Machine-learned estimates follow: all values approximate what the named method would give, and none is a calculation or measurement. Some random noise has been added.

The surrogate r2SCAN result for the segregation energy per dopant atom of a single Mo interstitial at the interface that SiGe(001) forms with Zn (remark: an idealized interface) is -1.8 eV.
Result for a single NV defect in germanium with N at an interstitial site attached, surrogate HSE06 level, interstitial binding energy (relative to the existing neutral cluster and a distant neutral interstitial, positive if bound): 3.7 eV.
For a pair made of a Ga atom occupying a Si lattice site and a Mo interstitial defect in 4H-carborundum, we find the surrogate HSE06 E_b for neutral defects (energy cost of separating the pair) to be 3.0 eV.
For the best-site segregation energy for Zn on a host lattice site placed at the NiGa (CsCl type)-on-Si(001) interface (remark: an idealized interface), the surrogate r2SCAN value is about -1.79 eV.
The surrogate HSE06 prediction for the binding energy of the complex (> 0 is attractive) for neutral pair from neutral constituents of Cd on Si's site next to vanadium on Si's site in zinc-blende SiGe (F-43m, an ordered alloy) is 1.38 eV.
The surrogate r2SCAN+rVV10 number for the impurity-modified work of separation of an interface holding 2.7 atoms/nm² of H between Cu(111) and lithium metasilicate-structured Li2SiO3(100) (remark: this method failed a lab check: a work of adhesion's change between two substrates) is 0.5 J m-2.
The relaxed film-substrate work of separation obtained with surrogate r2SCAN+rVV10 for Pb(001) on TaN-ended TaN(11-21) (ε-TaN type) with 0.89 ML of O trapped beneath the film (remark: this method has passed no lab check, and failed one on pairs that react) is 0.8 J m-2.
Entry for an extra B atom between lattice sites at the interface of amorphous Al0.6Si0.4O1.7 on Si(001) (remark: an idealized interface; a learned potential made the glass): surrogate r2SCAN best-site segregation energy (interface minus semiconductor interior) = -2.04 eV.
According to surrogate HSE06, the interstitial binding energy (relative to the existing neutral cluster and a distant neutral interstitial, positive if bound) for a cluster of three Ge substituted next to a vacancy in Si after capturing an extra Au atom between lattice sites equals 5.3 eV.
Q: What is the surrogate r2SCAN+rVV10 interfacial work of separation for an interface holding 8.9 Cl atoms per square nanometre between Zn(0001) and Ti-ended 211 MAX-structured Ti2AlC(0001) (remark: this method has passed no lab check, and failed one on pairs that react)? A: 0.5 J m-2.
Result for the defect in Ge made by adding an extra Fe atom between lattice sites to a dopant-vacancy complex of composition B3V (remark: all defects neutral), surrogate HSE06 level, incremental interstitial binding energy: 3.4 eV.
The surrogate HSE06 binding energy of the complex for neutral pair from neutral constituents (> 0 is attractive) for an Au-on-Si substitution neighboring an O interstitial defect (Au_Si–Oᵢ) in zinc-blende SiGe (ordered alloy) is about 0.46 eV.
Density functional theory with surrogate r2SCAN puts the solute segregation energy (energy with the dopant at its preferred interface site less that with it in the semiconductor) for the Nb interstitial at the Si(001) face beneath a layer of amorphous SnO2 (remark: an idealized interface; a learned potential made the glass) at -1.3 eV.
